Estimated by a model fitted to DFT

Task: estimate the ML-predicted r2SCAN+rVV10 result for ZrSi2(010) with a cubic TaN(100) overlayer.
Answer: W_sep 2.9 J/m^2